Machine-learning estimates, not calculations

At the ML-r²SCAN+rVV10 level, cubic LaPt2(111) deposited on cubic CoGa(111) shows an interface separation energy of 3.11 J/m2.